Q: What does ML-r2SCAN+rVV10 give for NaMgBr3 (Fdd2)?
A: The effective mass of a hole (m*h) is 3.4 mₑ.

Task: estimate the ML-r2SCAN result for Co62Nb25Al13 metallic glass (remark: a learned potential made the glass).
Answer: formation energy per atom (E_form) -0.02 eV atom⁻¹

Q: What does ML-r2SCAN give for Na3AmF8 (I4/mmm)?
A: The predicted electronic band gap is 0.72 eV.

Task: estimate the ML-r2SCAN result for the (010) surface of Sc3Mn4Zn6Pt7 (Cm).
Answer: surface energy σ 1.53 J/m²

Task: estimate the ML-r2SCAN+rVV10 result for RhSi(110) (FeSi structure) covered by Ir(001) (remark: this method failed a lab check).
Answer: work of separation 4.49 J/m²

Q: What does ML-r2SCAN give for Zr6OTe2 (Pnnm)?
A: The electron-phonon resistivity at 300 K is 153 uOhm cm.

Task: estimate the ML-r2SCAN on a learned potential's paths result for B vacancy hopping in SbB (I41/amd) (path: the easiest).
Answer: Em 2.25 eV

Task: estimate the ML model of a dielectric-dependent hybrid+SOC result for YGa0.75Sc0.25O3/LaAl0.75Ga0.25O3 on YGa0.75Sc0.25O3(001) (remark: this method failed a lab check).
Answer: CBO (LaAl0.75Ga0.25O3 − YGa0.75Sc0.25O3) -0.69 eV

Task: estimate the ML-r2SCAN result for Ba4IrGe4 (C2/c).
Answer: modulus of rigidity 19.3 GPa

Task: estimate the ML-PBEsol result for YTi2Si4 (Immm).
Answer: modulus of rigidity 81 GPa

Task: estimate the ML-r2SCAN result for CaZnOTe (P63mc).
Answer: effective mass of a hole (m*h) 0.59 mₑ

Task: estimate the ML-r2SCAN+rVV10 with HSE06 band edges result for a terbium atom occupying a silver lattice site in monoclinic Ag₂CdGeTeSe₃ (Cm) (remark: further charges may be stable; 4f levels left out).
Answer: transition level ε(1+/0) measured from the VBM 0.64 eV